ML-r2SCAN+rVV10 predicts that Si14H6K2O18Tb2 (space group P-1) (remark: 4f levels left out) has an estimated band-gap deformation potential dE_g/d ln V of 1.2 eV.
ML-r2SCAN meta-GGA predicts that BaSrCe2Zr2F20 (space group Pca21) has an estimated band-gap deformation potential dE_g/d ln V of -1.5 eV.
ML-r2SCAN meta-GGA predicts that Sr3Te4O11 (space group P-1, No. 2) has an estimated band-gap deformation potential dE_g/d ln V of 1.8 eV.
ML-r2SCAN+U predicts that GaVO4 (space group Cmcm, No. 63) has an estimated band-gap deformation potential dE_g/d ln V of -0.9 eV.
ML-r2SCAN+rVV10 gives C4Zn4HgN6S4 (space group C2/c, No. 15) an estimated band-gap deformation potential dE_g/d ln V of 0.4 eV.
ML-r2SCAN meta-GGA gives AgCrSnS4 (space group Imma) an estimated band-gap deformation potential dE_g/d ln V of -0.7 eV.
ML-r2SCAN meta-GGA gives Ca2NbO3N (space group Immm, No. 71) an estimated band-gap deformation potential dE_g/d ln V of 0.6 eV.
ML-r2SCAN+rVV10 gives Rb2MnAs2O6 (space group P21/c) an estimated band-gap deformation potential dE_g/d ln V of 0.8 eV.
ML-r2SCAN meta-GGA predicts that AgGaSe2 (space group I-42d, No. 122) has an estimated band-gap deformation potential dE_g/d ln V of -2.9 eV.
ML-r2SCAN+rVV10 predicts that B23H8C8N27 (space group P-1, No. 2) has an estimated band-gap deformation potential dE_g/d ln V of 2.2 eV.
ML-r2SCAN+rVV10 gives HgGeSe (space group Pmn2_1, No. 31) an estimated band-gap deformation potential dE_g/d ln V of 5.7 eV.
ML-r2SCAN+rVV10 gives C11H8CdClSi3S (space group P-1) an estimated band-gap deformation potential dE_g/d ln V of 0.7 eV.